Estimated by a model fitted to DFT

Task: estimate the ML-r2SCAN+rVV10 result for NbGe₂(0001) deposited on ZrS(001).
Answer: ideal work of separation 1.4 J/m^2

Q: What does ML-r2SCAN+rVV10 give for Mn₅Ge₃(10-10) deposited on Bi₂Ru₂O₇(110)?
A: The ideal work of separation is 2.7 J/m^2.

Task: estimate the ML-r2SCAN+rVV10 result for Pm-3m Sc3InN(111) on P6422 TaSi2(0001).
Answer: ideal work of separation 3.4 J/m^2

Q: What does ML-r2SCAN+rVV10 give for Pd(110) deposited on ThN(100)?
A: The ideal work of separation is 3.7 J/m^2.

Task: estimate the ML-r2SCAN+rVV10 result for Ta(110) on LiGaO2(010) (β-NaFeO2 structure) (remark: this method failed a lab check: a work of adhesion's change between two substrates).
Answer: ideal work of separation 2.6 J/m^2

Task: estimate the ML-r2SCAN+rVV10 result for P42/mnm TiO2(110) on Pbcm PbO(100).
Answer: ideal work of separation 0.4 J/m^2

Q: What does ML-r2SCAN+rVV10 give for NbAs(001) deposited on Os(10-10)?
A: The ideal work of separation is 5.5 J/m^2.

Task: estimate the ML-r2SCAN+rVV10 result for Re(0001)/MgB-ended MgB₂(10−14) (remark: this method has passed no lab check, and failed one on pairs that react).
Answer: ideal work of separation 3.3 J/m^2